# Surrogate-model predictions for materials that may not exist (not calculations)

ML-r2SCAN+U run on Mg2InPuBr6 [P21/c] finished: volumetric mass density = 4.6 g cm⁻³